{"formula": "amorphous Ta72Al16Ge12 oxide", "xc": "ML-r²SCAN", "remark": "a learned potential made the glass", "total dielectric constant (electronic + ionic)": 14.4}
{"formula": "orthorhombic In5Si2As5Se2S2", "sg": "C222, orthorhombic", "xc": "ML-r2SCAN+rVV10", "E_form [eV per atom]": -0.39}
{"formula": "monoclinic Rb2Nb3F9", "sg": "C2/m, monoclinic", "case": "(001) facet", "xc": "ML-r²SCAN", "ionization potential [eV]": 3.83}
{"formula": "Al2O3(01-12) [R-3c]/In2O3(100) [Ia-3]", "xc": "ML-r2SCAN+rVV10 with HSE06 band edges", "valence band lineup (Al2O3 measured from In2O3) [eV]": -0.60}
{"formula": "monoclinic Y2CoF8", "sg": "C2/m, monoclinic", "xc": "ML-r2SCAN+U", "CBM effective mass [m_e]": 28}
{"formula": "non-crystalline silver-germanium (89 at.% Ag and 11 at.% Ge)", "xc": "ML-r2SCAN+rVV10", "remark": "a learned potential made the glass", "formation energy relative to the pure elements [eV per atom]": 0.07}
{"formula": "In0.0625Ga0.9375As/Zn0.6875Cd0.3125S0.375Se0.625 on GaAs(001)", "xc": "ML-HSE06+SOC", "remark": "this method failed a lab check", "valence band lineup (In0.0625Ga0.9375As measured from Zn0.6875Cd0.3125S0.375Se0.625) [eV]": 1.04}
{"formula": "TiN(110)–monolayer h-BN interface", "xc": "ML-r2SCAN+rVV10 with HSE06 band edges", "remark": "this method failed a lab check", "electron Schottky barrier [eV]": 1.42}
{"formula": "Mg-doped B2O3 glass (24 cation % Mg)", "xc": "ML-r2SCAN+rVV10", "remark": "a learned potential made the glass", "gravimetric density [g/cm³]": 2.23}
{"formula": "rhombohedral NiOsF6", "sg": "R-3, rhombohedral", "xc": "ML-HSE", "estimated band-gap energy [eV]": 2.26}
{"formula": "monoclinic Zn2Si2AsP3", "sg": "C2, monoclinic", "case": "rhodium on the zinc site", "xc": "ML-r2SCAN with HSE06 band edges", "remark": "further charges may be stable", "acceptor ionization energy (0/-1) [eV]": 1.23}
{"formula": "In14Ga13As2P27", "sg": "R3", "case": "Ga vacancy", "xc": "ML-HSE", "remark": "further charges may be stable", "(+1/0) thermodynamic transition level above the valence band edge [eV]": 0.71}
{"formula": "interface between Na(110) and rock salt-type VN(110)", "xc": "ML-r2SCAN+rVV10", "remark": "this method failed a lab check", "interfacial work of separation [J m⁻²]": 1.54}
{"formula": "tetragonal BaFeNi5Ge3Pd7", "sg": "I4mm, tetragonal", "xc": "ML-PBEsol+SOC", "intrinsic resistivity at 300 K [μΩ cm]": 32.5}
{"formula": "Sc2O2S", "sg": "P63/mmc", "case": "Zr on Sc's site, in the growth that favours it most", "xc": "ML-r2SCAN with HSE06 band edges", "remark": "further charges may be stable", "formation energy (EF = Eg/2) [eV]": -0.48}
{"formula": "hexagonal CaPd2Sn", "sg": "P6_3/mmc, hexagonal", "case": "(11-22) facet", "xc": "ML-r²SCAN", "electron work function [eV]": 3.62}
{"formula": "monoclinic SrCa3In2Au2S6", "sg": "P2_1/c, monoclinic", "xc": "ML-r²SCAN", "modulus of rigidity (G) [GPa]": 25.6}
{"formula": "monoclinic Rb2HgTeCl6", "sg": "P2_1, monoclinic", "xc": "ML-r2SCAN and r2SCAN+rVV10", "static k value": 8.5}
{"formula": "tetragonal Mg2ZrSnMo2O12", "sg": "I4_1/a, tetragonal", "case": "(001) facet", "xc": "ML-r²SCAN", "ionization potential [eV]": 7.86}
{"formula": "tetragonal AgInSnS4", "sg": "P4_122, tetragonal", "case": "neutral missing sulfur atom, S-rich", "xc": "ML-r2SCAN+rVV10", "E_form [eV]": 2.01}
{"formula": "orthorhombic Y2InSbO7", "sg": "Imma, orthorhombic", "xc": "ML-r²SCAN", "E_form [eV per atom]": -2.78}
{"formula": "CdS(10-10) contacted by BaSi", "xc": "ML-r2SCAN with HSE06 band edges", "remark": "this method failed a lab check", "electron Schottky barrier [eV]": -0.22}
{"formula": "CaWO4(001) [I4_1/a] on top of CuGaS2(110) [I-42d], fit 2", "xc": "ML-r2SCAN+rVV10", "remark": "this method failed a lab check", "interfacial work of separation [J m⁻²]": 0.56}
{"formula": "orthorhombic Fe14GaGe", "sg": "Cmmm, orthorhombic", "case": "(110) facet", "xc": "ML-r²SCAN", "E_surf [J m⁻²]": 2.23}